# Learned estimates of DFT results

At the ML-r2SCAN+rVV10 level, P4/nmm SnO(001) on Fm-3m RbF(100) (remark: this method failed a lab check) shows a work of separation of 0.18 J/m².
According to ML-r2SCAN+rVV10, P63/mmc Ti3Al(0001) on R-3m Bi3Se4(0001) (remark: this method failed a lab check) has a work of separation of 2.85 J/m².
According to ML-r2SCAN+rVV10, P63/mmc SrAgP(10-12) on P63/mmc MoTe2(0001) (remark: this method failed a lab check) has a work of separation of 0.57 J/m².
According to ML-r2SCAN+rVV10, Fd-3m Ti2C(100) on P-6m2 WN(10-10) (remark: this method failed a lab check) has a work of separation of 3.71 J/m².
According to ML-r2SCAN+rVV10, Ru7B3 (10-10) covered by CdF2 (110) (remark: this method failed a lab check) has a work of separation of 1.67 J/m².
According to ML-r2SCAN+rVV10, Fm-3m ScS(100) on P-43m Cu3VSe4(100) (remark: this method failed a lab check) has a work of separation of 0.98 J/m².
According to ML-r2SCAN+rVV10, NiF2 (110) covered by Bi2TeO6 (010) (remark: this method failed a lab check) has a work of separation of 1.39 J/m².
According to ML-r2SCAN+rVV10, Imm2 SrSi6N8(100) on F-43m BAs(100) (remark: this method failed a lab check) has a work of separation of 2.47 J/m².
At the ML-r2SCAN+rVV10 level, hexagonal GaN (0001)A covered by Ta2Se3 (10-1) (remark: this method failed a lab check) shows a work of separation of 1.30 J/m².
At the ML-r2SCAN+rVV10 level, Al2TiO5 (010) covered by BaF2 (111) (remark: this method failed a lab check) shows a work of separation of 0.85 J/m².
At the ML-r2SCAN+rVV10 level, Ibam Ba2ZnAs2(010) on P42/mnm SnO2(100) (remark: this method failed a lab check) shows a work of separation of 1.00 J/m².
According to ML-r2SCAN+rVV10, perovskite CaSnO3 (010) covered by trigonal Si3N4 (10-10) (remark: this method failed a lab check) has a work of separation of 2.96 J/m².
According to ML-r2SCAN+rVV10, Nb2GaC (0001) covered by CoPt (001) (remark: this method failed a lab check) has a work of separation of 5.68 J/m².
At the ML-r2SCAN+rVV10 level, MgB4 (001) covered by LuRh2 (110) (remark: this method failed a lab check) shows a work of separation of 3.70 J/m².
At the ML-r2SCAN+rVV10 level, SnO (001) covered by TbHg (100) (remark: this method failed a lab check) shows a work of separation of 1.34 J/m².
According to ML-r2SCAN+rVV10, PtF4 (010) covered by Sr2Nb2O7 (010) (remark: this method failed a lab check) has a work of separation of 0.70 J/m².
At the ML-r2SCAN+rVV10 level, tetragonal BaTiO3 (110) covered by ZnSb2O6 (100) (remark: this method failed a lab check) shows a work of separation of 1.90 J/m².
At the ML-r2SCAN+rVV10 level, Rb2P3 (111) covered by Ni3P (110) (remark: this method failed a lab check) shows a work of separation of 0.96 J/m².
According to ML-r2SCAN+rVV10, P63/mmc Ru(0001) on F-43m TiNiSn(110) (remark: this method failed a lab check) has a work of separation of 4.46 J/m².
According to ML-r2SCAN+rVV10, Im-3m Nb(110) on P4/nmm SrHBr(001) (remark: this method failed a lab check) has a work of separation of 0.51 J/m².
According to ML-r2SCAN+rVV10, RuAl (110) covered by Cr2AlC (0001) (remark: this method failed a lab check) has a work of separation of 5.48 J/m².
At the ML-r2SCAN+rVV10 level, La2Pd2O5 (110) covered by Nb3Te (111) (remark: this method failed a lab check) shows a work of separation of 3.51 J/m².
At the ML-r2SCAN+rVV10 level, TlSbTe2 (10-14) covered by CdO (100) (remark: this method failed a lab check) shows a work of separation of 0.64 J/m².
According to ML-r2SCAN+rVV10, hexagonal Co (0001) covered by AlSb (110) (remark: this method failed a lab check) has a work of separation of 2.17 J/m².
At the ML-r2SCAN+rVV10 level, hexagonal MoTe2 (0001) covered by Ta2GaC (0001) (remark: this method failed a lab check) shows a work of separation of 1.68 J/m².
At the ML-r2SCAN+rVV10 level, Cu3TaS4 (110) covered by tetragonal YSi2 (001), fit 2 (remark: this method failed a lab check) shows a work of separation of 0.94 J/m².
At the ML-r2SCAN+rVV10 level, LaOF (100) covered by hexagonal CdS (10-10), fit 2 (remark: this method failed a lab check) shows a work of separation of 0.81 J/m².
According to ML-r2SCAN+rVV10, Pm-3m K3OI(110) on I4/mmm Bi2O2Te(101) (remark: this method failed a lab check) has a work of separation of 0.80 J/m².
At the ML-r2SCAN+rVV10 level, MgSiAs2 (110) covered by TiAl (001) (remark: this method failed a lab check) shows a work of separation of 3.16 J/m².
At the ML-r2SCAN+rVV10 level, Na2Te (110) covered by LiF (100), fit 2 (remark: this method failed a lab check) shows a work of separation of 0.22 J/m².
At the ML-r2SCAN+rVV10 level, SrF2 (110) covered by cubic CuI (110) (remark: this method failed a lab check) shows a work of separation of 0.26 J/m².
According to ML-r2SCAN+rVV10, P42/mnm TiO2(110) on Pnma NiSi(111) (remark: this method failed a lab check) has a work of separation of 1.35 J/m².